Estimates for ideal, clean interfaces

Cmcm Pd3S(110) on P21/c Pt5Se4(001) was studied in surrogate r²SCAN+rVV10, where its work of separation equals 1.99 J m-2.
Within surrogate r²SCAN+rVV10, P63/mmc Zr(10-10) on P42/mnm IrO2(101) is found to have a work of separation of 6.51 J m-2.
Ir(100) (Fm-3m)/As(0001) (R-3m) was studied in surrogate r²SCAN+rVV10, where its work of separation equals 2.77 J m-2.
Pm-3m YPd3(111) on Pm-3m ZrIr3(111) was studied in surrogate r²SCAN+rVV10, where its work of separation equals 4.4 J m-2.
Within surrogate r²SCAN+rVV10, a Cu(001) coating on RuB2(210) (remark: this method has passed no lab check, and failed one on pairs that react) is found to have a work of separation of 3.24 J m-2.
Within surrogate r²SCAN+rVV10, P21/c MoO2(10-1) on Cmcm Hf3AlN(001) is found to have a work of separation of 2.8 J m-2.
Within surrogate r²SCAN+rVV10, TaNi2(001) (I4/mmm)/Ru2B3(10-12) (P63/mmc) is found to have a work of separation of 4.55 J m-2.
Cu2SnTe3(010) (Imm2)/RbF(100) (Fm-3m) was studied in surrogate r²SCAN+rVV10 (remark: this method failed a lab check: work of separation), where its work of separation equals 0.19 J m-2.
Pbcn V2C(111) on Fm-3m Pb(100) was studied in surrogate r²SCAN+rVV10, where its work of separation equals 2.34 J m-2.
VB2(10-12) (P6/mmm)/Bi(01-12) (R-3m) was studied in surrogate r²SCAN+rVV10, where its work of separation equals 2.19 J m-2.
LiGa(111) (Fd-3m)/Zr5Al3C(0001) (P63/mcm) was studied in surrogate r²SCAN+rVV10, where its work of separation equals 1.74 J m-2.
Within surrogate r²SCAN+rVV10, PdTe(0001) (P63/mmc)/Ta(110) (Im-3m) is found to have a work of separation of 3.61 J m-2.
Within surrogate r²SCAN+rVV10, Ir(111) (Fm-3m)/V(111) (Im-3m) is found to have a work of separation of 6.13 J m-2.
ZrMo2(111) (Fd-3m)/ScAuSn(100) (F-43m) was studied in surrogate r²SCAN+rVV10 (remark: this method failed a lab check: work of separation), where its work of separation equals 3.54 J m-2.
R-3m BaGeF6(10-10) on P2/c LuTaO4(010) was studied in surrogate r²SCAN+rVV10, where its work of separation equals 0.52 J m-2.
Pm-3m TiTc(110) on P-31m CaSb2O6(10-11) was studied in surrogate r²SCAN+rVV10 (remark: this method failed a lab check: work of separation), where its work of separation equals 3.12 J m-2.